## Ra2TiTe4Pt4Rh (Pmm2, #25)
ML-r2SCAN+rVV10 results
ωp: 2.43 eV

## R-3m KDyS2(10-14) on Pm-3m Ca3SnO(110)
ML-r2SCAN+rVV10 with HSE06 band edges results
remark: 4f levels left out
valence band step from Ca3SnO to KDyS2: -3.58 eV

## Fe5Si3/Si(001)
ML-DFT-r2SCAN results
areal energy density of the interface: 1.96 J/m^2

## (110)-oriented NiCoMnGe surface (F-43m, #216)
ML-RPBE results
Ead of C using RPBE: 1.85 eV

## Cd2Si2As3P (C2, #5)
ML-r2SCAN+rVV10 results
mh*: 0.33 m0

## Re(10-11) (P63/mmc)/InSe(0001) (P63/mmc)
ML-r2SCAN+rVV10 with HSE06 band edges results
remark: this method failed a lab check
φBn: 0.55 eV

## InCaSb (Fd-3m, #227)
ML-DFT-r2SCAN results
estimated VBM–CBM gap: 0.00 eV

## (100)-oriented Heusler SnPt2Sc surface
ML-DFT-r2SCAN results
WF: 4.54 eV

## PtSe2 monolayer contacted by NbC(100)
ML-r2SCAN+rVV10 results
work of separation without relaxation: 1.00 J/m^2

## V2MoO8(010) (Cmm2)/Cs2S3(010) (Cmc21) interface
ML-r2SCAN+rVV10 results
remark: this method failed a lab check
W_sep: 0.75 J/m^2

## (11-1)-oriented NbYO4 surface (P2/c, #13)
ML-DFT-r2SCAN results
surface energy per unit area: 0.98 J/m^2

## amorphous SiO2/HfO2 with an oxide layer of 50% P and 50% Tm
ML-DFT-r2SCAN results
remark: a learned potential made the glass; this method failed a lab check; the HfO2 is largely crystalline
Vth shift: -0.274 V